Predictions of a model fitted to DFT (not calculations)

[ML-r²SCAN+U] MnFe(BiO3)2(011) surface (space group P-1, no. 2), from the bulk band edges: ionization potential (IP) = 4.42 eV
[ML-DFT (r2SCAN)] C14H13N3O (space group P21), (10-1) surface, from the bulk band edges: ionization potential (IP) = 5.40 eV
[ML-r²SCAN+rVV10] CuPGa4Se8(103) surface (space group P-42m, no. 111), from the bulk band edges: ionization potential (IP) = 5.45 eV
[ML-hybrid DFT (HSE06)] La4C3S12 (space group R3c), (11-20) surface, from the bulk band edges: ionization potential (IP) = 6.52 eV
[ML-r²SCAN+rVV10] Ca2TiAu4F28(001) surface (space group P-1, no. 2), from the bulk band edges: ionization potential (IP) = 10.17 eV
[ML-DFT (r2SCAN)] calcium hydroxide-II(11-3) surface, from the bulk band edges: ionization potential (IP) = 5.70 eV
[ML-DFT (r2SCAN)] β-bismuth tantalate(001) surface, from the bulk band edges: ionization potential (IP) = 6.45 eV
[ML-hybrid DFT (HSE06)] KZnMoF6(001) surface (space group Imma, no. 74), from the bulk band edges: ionization potential (IP) = 5.74 eV
[ML-r²SCAN+rVV10] C10H16CaCuO10 (space group P-1), (10-1) surface, from the bulk band edges: ionization potential (IP) = 5.54 eV
[ML-DFT (r2SCAN)] ZrTl2CdInSbO8(011) surface (space group P2, no. 3), from the bulk band edges: ionization potential (IP) = 5.59 eV
[ML-r²SCAN+rVV10] Mg2GeSe4(100) surface (space group C2/m, no. 12), from the bulk band edges: ionization potential (IP) = 6.09 eV
[ML-hybrid DFT (HSE06)] MgS (magnesium sulfide) (space group P63mc, no. 186), (10-10) facet, from the bulk band edges: ionization potential (IP) = 7.25 eV